Surrogate-model predictions

surrogate HSE06 gives a vacant Zr site next to a single P atom replacing Zr in monoclinic ZrO2 (remark: shallow levels aren't counted) a depth of the 0/-3 level below the CBM of 3.48 eV. ML-estimated HSE06 predicts that F substituting for Ge in the first coordination shell of the O interstitial in diamond-cubic Ge (space group Fd-3m) (remark: shallow levels aren't counted) has a transition level for +2/+1 relative to the VBM of 0.02 eV. ML-estimated r2SCAN gives the interstitial Ta atom in charge state +1 in Si2N2O (space group Cmc21) (orthorhombic) a migration barrier of 0.89 eV. ML-predicted HSE06 predicts that the Sc_Ga-Mn_i complex in wurtzite GaN has a binding energy, neutral complex from neutral partners of 0.35 eV. ML-predicted r2SCAN predicts that Sn on the Zn site paired with a Zn vacancy with charge 0 in ZnTe (space group F-43m) (zinc-blende) has a long-range migration barrier of 1.49 eV. estimated HSE06 gives substitutional gallium on the titanium sublattice paired with nitrogen substituting for oxygen in rutile TiO2 a binding energy (positive if they attract) (Ga_Ti(-1) + N_O(+4) → Ga_Ti–N_O(+3)) of 0.7 eV. ML-predicted HSE06 gives the 1NN complex of the C monovacancy with substitutional Ge on the C site in diamond a E_B (neutral) of 6.32 eV. estimated HSE06 predicts that a Mn_B substitution paired with a vacant N site in h-BN (space group P63/mmc) has a fixed-charge binding energy (q = 0) of 4.42 eV. ML-r2SCAN gives vacancy-mediated arsenic diffusion in SiC (space group F-43m) (3C, on C's site, paired with a vacancy of C, charge +1) a migration barrier of 4.86 eV. estimated HSE06 gives the P_Si-Zr_Si pair in diamond cubic Si a binding energy for all-neutral constituents of 0.39 eV. ML-estimated HSE06 gives a complex of N substituting for O and an O interstitial in HfZrO4 (space group Pc) (an ordered alloy) (remark: shallow levels aren't counted) a ε(+3/+2) − E_V of 1.83 eV. surrogate HSE06 predicts that the P_O-K_i pair in low quartz (SiO2) has a fixed-charge binding energy for P_O(+2) + K_i(+1) → P_O–K_i(+3) of -0.58 eV. estimated HSE06 gives the O_Si-O_i pair in SiGe, ordered as zinc blende (the real alloy is random) a complex binding energy for total charge +1 of 0.88 eV. ML-HSE06 predicts that In on Hf's site next to Na on Hf's site in baddeleyite-type HfO2 has a binding energy with pair and constituents neutral of 0.86 eV. ML-predicted r2SCAN predicts that lithium hopping via vacancies in Mo (space group Im-3m) (bcc, on Mo's site, paired with a vacancy of Mo) has a diffusion barrier of 1.28 eV. estimated HSE06 predicts that a single Si atom replacing Sb and Ti occupying one Ga site side by side in cubic GaSb has a binding energy for E_F pinned at the valence band's top of 0.31 eV. ML-predicted HSE06 predicts that Be on Sn's site next to interstitial Cr in rutile SnO2 has a binding energy (positive if they attract) (Be_Sn(-2) + Cr_i(+2) → Be_Sn–Cr_i(0)) of 3.27 eV. ML-HSE06 predicts that the nearest-neighbour pair of the C-on-O substitution and an interstitial N atom in cuprite Cu2O has an energy lowering upon pairing, C_O(-1) + N_i(0) → C_O–N_i(-1) of 1.38 eV. estimated HSE06 gives the nearest-neighbour pair of the Mg_Ga substitutional defect and P substituting for Zn in InGaZnO4 (space group P2/m) (an ordered alloy) (remark: shallow levels aren't counted) a transition level for +2/0 relative to the VBM of 2.61 eV. ML-predicted HSE06 predicts that interstitial N beside C replacing an Al atom in wurtzite AlN has a binding energy with the Fermi level at the valence band's top of 1.08 eV. ML-predicted HSE06 gives a Si atom occupying an In site paired with a Co atom at an interstitial site in bixbyite In2O3 (space group Ia-3) (remark: shallow levels aren't counted) a position of the +3/+2 level above the VBM of 1.76 eV. surrogate HSE06 predicts that the Cl_O-V_O pair in HfSiO4 (space group I41/amd) has a charge-conserving binding energy for Cl_O(+1) + v_O(-1) → Cl_O–v_O(0) of 1.22 eV. surrogate HSE06 predicts that yttrium in place of one molybdenum atom beside magnesium at a molybdenum site in bulk 2H-MoS2 (remark: shallow levels aren't counted) has a transition level above valence band (-2/-3) of 1.41 eV. surrogate r2SCAN predicts that the interstitial S atom with charge +1 in CdTe (space group F-43m) (zinc-blende) has a migration enthalpy of 0.52 eV. ML-r2SCAN gives Pd(i) in the 0 charge state in GeO2 (space group P42/mnm) (rutile) an energy barrier for diffusion (excluding formation) of 0.39 eV. ML-estimated DFT (r2SCAN) gives migration of the vanadium interstitial in WS2 (space group P6_3/mmc) (bulk 2H, +2 charge state) a migration barrier of 1.45 eV. surrogate HSE06 gives one H atom in an interstitial position and Fe at an interstitial site side by side in bromellite (BeO) (remark: shallow levels aren't counted) a transition level for +2/+1 relative to the VBM of 3.44 eV. estimated HSE06 predicts that the nearest-neighbour configuration of the Zn_B substitutional defect and Mn occupying one B site in zinc-blende BAs (remark: shallow levels aren't counted) has a +1/-1 ionization level above the VBM of 0.24 eV. ML-predicted HSE06 gives Pt on interstitial sites with charge +2 in zinc-blende ZnS a diffusion barrier of 0.98 eV. estimated r2SCAN predicts that the F interstitial in Au (fcc) has an energy barrier for diffusion (excluding formation) of 0.35 eV. ML-estimated HSE06 predicts that the interstitial C atom with charge 0 in La2O3 (space group P-3m1) (hexagonal) has a kinetic barrier to long-range diffusion of 1.67 eV. surrogate HSE06 predicts that Y on the Al sublattice and substitutional Re on the Al site side by side in rhombohedral LaAlO3 (remark: shallow levels aren't counted) has a transition level for 0/-1 relative to the VBM of 4.66 eV.